compound & space group & theory & G [GPa] \\
\hline
TiCoNiCu & F$\bar{4}$3m & ML-DFT-PBEsol & 77 \\
MgRh$_{2}$Si & Fm$\bar{3}$m & ML-r²SCAN+rVV10 & 95 \\